Values estimated by a neural network

With ML-r2SCAN+rVV10, we obtain for a neutral O vacancy in HfZrSnO6 (space group P-1) (O-rich) a formation enthalpy of 4.69 eV.

Calculations on a (103)-oriented surface of Lu2Zr2Cu2O (space group I4/mmm) with ML-DFT-r2SCAN yield a surface energy σ of 1.56 J/m².

Calculations on Na2LiTlBr4 (space group Cmcm) with ML-r2SCAN+rVV10 yield an electron band mass of 0.78 mₑ.

Calculations on HfN(100) [Fm-3m] on CsCuO(100) [Cmcm] with ML-r2SCAN+rVV10 (remark: this method failed a lab check) yield a W_sep of 0.99 J/m².

Calculations on ordered Ba0.75Sr0.25Mg2 (space group P3m1) with ML-DFT-r2SCAN yield an E_f of -0.06 eV per atom.

With ML-r2SCAN+D3, we obtain for a-Se70Ge25As5 (remark: a learned potential made the glass) a predicted energy gap excluding band tails of 1.77 eV.

Calculations on SrPb2Cl6 (space group Pnma) with ML-DFT-r2SCAN yield a predicted band gap of 4.32 eV.

Calculations on Ga2HgTe3S (space group P-1) with ML-DFT-r2SCAN yield a direction-averaged phonon thermal conductivity of the isotopically pure crystal at room temperature from the Boltzmann transport equation with r2SCAN of 1.05 W/(m K).

With ML-DFT-r2SCAN, we obtain for a-La2O3-SiO2-P2O5-B2O3 (molar ratio 55.7:26.1:10.4:7.8) (remark: a learned potential made the glass) a static dielectric constant of 17.4.

Calculations on C26H36N2O2 (space group P-1) with ML-r2SCAN and r2SCAN+rVV10 yield a high-frequency relative permittivity of 2.78.

Calculations on the InSb–a-Hf0.7Zr0.3O2 interface with ML-r2SCAN with hybrid band edges (remark: a learned potential made the glass; this method failed a lab check) yield a conduction band discontinuity ΔEc (positive if higher in Hf0.7Zr0.3O2) of 3.05 eV.

Calculations on a (0001)-oriented surface of CaY2O (space group R-3m) with ML-r2SCAN+U+rVV10 yield a surface energy σ of 0.83 J/m².

Calculations on Mg2HgTe3 (space group Fdd2) with ML-G0W0 with spin-orbit coupling yield a predicted band gap of 2.21 eV.

With ML-r2SCAN+rVV10, we obtain for SiSe2(110) [Ibam] on SeO2(100) [P42/mbc] (remark: this method failed a lab check) a W_sep of 0.12 J/m².

Calculations on Ta6Nb5Sb (space group Immm) with ML-DFT-r2SCAN yield an E_f of -0.04 eV per atom.

Calculations on bilayer NiPS3 with ML-r2SCAN+rVV10 (remark: this method failed a lab check) yield a work of separation W_sep of 0.276 J/m².

Calculations on the junction between Ge and Hg0.1875Mg0.8125S, (001) orientation, at the in-plane lattice constant of Si with ML-HSE06 with spin–orbit coupling (remark: this method failed a lab check) yield a conduction band discontinuity ΔEc (positive if higher in Hg0.1875Mg0.8125S) of -0.19 eV.

Calculations on a Co_Cd center in cadmium tin phosphide (space group I-42d) with ML-DFT-HSE06 (remark: further charges may be stable) yield a (0/−) thermodynamic transition level above the valence band edge of 1.17 eV.

With ML-DFT-r2SCAN, we obtain for AlGaSb2(001) covered by W an interface energy per unit area of 1.73 J/m².

With ML-DFT-HSE06, we obtain for a Mg_Al center in aluminum sulfide (space group Pnma) (remark: further charges may be stable) a (0/−) thermodynamic transition level above the valence band edge of 0.65 eV.

With ML-DFT-r2SCAN, we obtain for a (103)-oriented surface of Sc2Mg2Hf (space group I4/mmm) a surface energy σ of 1.27 J/m².

With ML-r2SCAN with HSE06's shift, we obtain for a-As51Te36Se13 (remark: a learned potential made the glass; this method failed a lab check) a predicted Tauc bandgap Eg of 0.82 eV.

With ML-r2SCAN+rVV10, we obtain for Ru(0001) on LiYF4(112) (scheelite structure) (remark: this method failed a lab check) a W_sep of 0.62 J/m².

Calculations on amorphous Si0.7Ti0.3O1.45N0.36 on monolayer WSe2 with ML-r2SCAN with hybrid band edges (remark: a learned potential made the glass; this method failed a lab check) yield a conduction band discontinuity ΔEc (positive if higher in Si0.7Ti0.3O1.45N0.36) of 0.61 eV.

Calculations on an isolated Hf solute atom in molybdenum with ML-DFT-r2SCAN yield a solution energy referenced to the solute's elemental chemical potential of -0.46 eV.

With ML-DFT-HSE06, we obtain for a Pr_Zn center in ordered ZnSe0.2S0.8 (space group I-4m2) (remark: further charges may be stable; 4f levels left out) a (+/0) thermodynamic transition level above the valence band edge of 3.02 eV.

With ML-DFT-r2SCAN, we obtain for a-Al2O3-ZrO2-Ta2O5-SiO2 (molar ratio 25.3:47.9:11.6:15.1) (remark: a learned potential made the glass) a static dielectric constant of 14.2.

With ML-r2SCAN+rVV10 with HSE06 band edges, we obtain for a Zn_Mg center in magnesium sulfide (space group P63/mmc) (in the growth that favours it most) (remark: further charges may be stable) a formation energy with the Fermi level at midgap of 0.71 eV.

Calculations on Im-3m Ra(110) on P-4m2 AlInAs2(100) [zincblende (110)] with ML-r2SCAN+rVV10 with HSE06 band edges (remark: this method failed a lab check) yield a Schottky barrier Φn of 0.48 eV.

With ML-r2SCAN+rVV10, we obtain for BaSrTi2O6(110) [I4mm] [perovskite (100)] on Li2PdO2(001) [Immm] (remark: this method failed a lab check) a W_sep of 1.91 J/m².

Calculations on Sr2AuGe (space group P4/mmm) with ML-DFT-r2SCAN yield an incompressibility of 41.8 GPa.